Rough figures, taken from calculations and perturbed at random.

Checked the approximate DFT-HSE06 interface segregation energy E_seg with respect to bulk Si for the Si0.5Ge0.5/Si(111) heterostructure with an interfacial Ge or Si atom replaced by Zn (1.95×10¹⁴ cm⁻²) (remark: the alloy is an ordered stand-in) and got -0.5 eV.
Within approximate DFT-r2SCAN, the E_seg (relative to bulk Si0.75Ge0.25) for the Si/Si0.75Ge0.25(001) heterostructure with Te replacing an interfacial Ge or Si atom (0.83×10¹⁴ cm⁻²) (remark: the alloy is an ordered stand-in) comes to about 0.0 eV.
In this work, the E_seg (relative to bulk In0.5Ga0.5P) for the In0.5Al0.5P/In0.5Ga0.5P(001) heterostructure with an interfacial P atom replaced by Se (1.55×10¹⁴ cm⁻²) at the approximate DFT-r2SCAN level is about 0.01 eV.
The E_seg (relative to bulk In0.25Ga0.75N) for Mn incorporated on Ga or In sites at the In0.25Ga0.75N/GaN(0001) heterojunction interface (2.85×10¹⁴ cm⁻²) (remark: a nearly equal site gives another shift), according to approximate DFT-r2SCAN, is about 0.02 eV.
If you need the E_seg (relative to bulk AlAs) for the AlAs/GaAs(001) heterostructure with an interfacial As atom replaced by C (0.78×10¹⁴ cm⁻²), approximate DFT-r2SCAN gives -0.20 eV.
For the InAs/GaSb(001) heterostructure with an interfacial Ga atom replaced by Si (1.33×10¹⁴ cm⁻²), the approximate DFT-r2SCAN E_seg (relative to bulk GaSb) is about -0.04 eV.
Approximate DFT-r2SCAN puts the interface segregation energy E_seg with respect to bulk Ge for interstitial Cl at the Ge/Si0.25Ge0.75(001) interface (1.59×10¹⁴ cm⁻²) (remark: another sort of site lies lower; the alloy is an ordered stand-in) at -0.12 eV.
Note on Fe incorporated on Al or Ga sites at the AlN/GaN(0001) heterojunction interface (2.85×10¹⁴ cm⁻²): E_seg (relative to bulk GaN) with approximate DFT-HSE06 is -0.09 eV.
In this work, the interface segregation energy E_seg with respect to bulk Ge for a substitutional Pb impurity (Ge or Si site) at the Ge-on-Si(110) interface (1.59×10¹⁴ cm⁻²) at the approximate DFT-HSE06 level is about -0.11 eV.
For a system consisting of Sc incorporated on Ga or In sites at the In0.5Ga0.5As/InP(001) heterojunction interface (0.72×10¹⁴ cm⁻²), the approximate DFT-r2SCAN E_seg (relative to bulk In0.5Ga0.5As) is -0.21 eV.
The value we adopt for the approximate DFT-r2SCAN E_seg (relative to bulk GaAs) of In in place of Al or Ga at the interface of Al0.5Ga0.5As on GaAs(001) (0.78×10¹⁴ per cm²) is about 0.01 eV.
The approximate DFT-r2SCAN number for the E_seg (relative to bulk Si0.5Ge0.5) of the Si0.5Ge0.5/Si(110) heterostructure with an interfacial Ge or Si atom replaced by C (0.6×10¹⁴ cm⁻²) (remark: the alloy is an ordered stand-in) is -0.16 eV.
For the GaAs/Ge(110) heterojunction with Be replacing an interfacial Ge atom (1.46×10¹⁴ cm⁻²), we find the approximate DFT-HSE06 interface segregation energy E_seg with respect to bulk Ge to be about -0.14 eV.
As for interstitial F at the Ge/Si(001) interface (1.69×10¹⁴ cm⁻²), the interface segregation energy E_seg with respect to bulk Ge with approximate DFT-HSE06 comes out at -0.1 eV.
What does approximate DFT-r2SCAN give for the E_seg (relative to bulk Si0.5Ge0.5) of O in an interfacial interstitial site of the Si0.5Ge0.5/Ge(001) heterostructure (0.78×10¹⁴ cm⁻²) (remark: the alloy is an ordered stand-in)? about 0.08 eV.
Going by approximate DFT-HSE06, the E_seg (relative to bulk Al0.25Ga0.75As) for Bi in place of As at the interface of Al0.25Ga0.75As on GaAs(001) (1.56×10¹⁴ per cm²) should be -0.1 eV.
With the approximate DFT-r2SCAN functional, the E_seg (relative to bulk In0.5Al0.5P) for substitutional Be on the Al, Ga or In site at the In0.5Al0.5P/In0.5Ga0.5P(001) heterointerface (1.55×10¹⁴ cm⁻²) works out to about -0.14 eV.
